Surrogate-model predictions

According to surrogate HSE06, a complex of Be on the Hf site and substitutional Zr on the Hf sublattice in o-HfO2 (Pca21) (remark: shallow levels aren't counted) has a location of ε(-1/-2) above the valence band edge of 1.4 eV.

At the ML-estimated HSE06 level, a nearest-neighbor pair of chlorine replacing a silicon atom and a Cl_C substitution in 4H-SiC shows a binding energy (attraction positive) for Cl_C(+3) + Cl_Si(+1) → Cl_C–Cl_Si(+4) of 0.28 eV.

At the surrogate HSE06 level, W on the Mo sublattice immediately neighbouring substitutional Sn on the Mo site in bulk 2H-MoS2 shows a binding energy (positive if they attract) (Sn_Mo(-1) + W_Mo(0) → Sn_Mo–W_Mo(-1)) of -0.1 eV.

At the estimated HSE06 level, Mg on the Cu site beside a Be_Cu substitution in cuprite Cu2O shows a defect-pair binding energy for Be_Cu(0) + Mg_Cu(0) → Be_Cu–Mg_Cu(0) of 0.7 eV.